Crystal	Method	Remark	Elastic modulus (E) [GPa]
amorphous Ir55Ta23Zr13Ge9 oxide	ML-r²SCAN+rVV10	a learned potential made the glass	88
InZnSnGeO<sub>x</sub> glass (In:Zn:Sn:Ge = 43:30:19:8)	ML-r²SCAN+rVV10	a learned potential made the glass	106
Cu–O glass (72 at.% Cu and 28 at.% O)	ML-DFT-r2SCAN	a learned potential made the glass; the modulus is about 15% above a fully relaxed glass's	61
SiNaAlO<sub>x</sub> glass (Si:Na:Al = 51:34:15)	ML-r²SCAN+rVV10	a learned potential made the glass	57
NbInO<sub>x</sub> glass (Nb:In = 66:34)	ML-r²SCAN+rVV10	a learned potential made the glass	80
amorphous P54Hf46 oxide	ML-r²SCAN+rVV10	a learned potential made the glass	73
tellurium lanthanum oxide glass (La/(Te+La) = 0.23)	ML-r²SCAN+rVV10	a learned potential made the glass	44
Bi–Ge–Si–Te glass (10 at.% Bi, 29 at.% Ge, 35 at.% Si and 26 at.% Te)	ML-r²SCAN+rVV10	a learned potential made the glass	49
Al-Si-O-N glass (cation ratio Al:Si = 69:31, N/(N+O) = 0.93)	ML-r²SCAN+rVV10	a learned potential made the glass	243
Ni–Co–B glass (47 at.% Ni, 32 at.% Co and 21 at.% B)	ML-DFT-r2SCAN	a learned potential made the glass; the modulus is about 15% above a fully relaxed glass's	150
amorphous Ni43Te32Co25	ML-DFT-r2SCAN	a learned potential made the glass; the modulus is about 15% above a fully relaxed glass's	59
InSnGeWO<sub>x</sub> glass (In:Sn:Ge:W = 38:25:22:15)	ML-r²SCAN+rVV10	a learned potential made the glass	90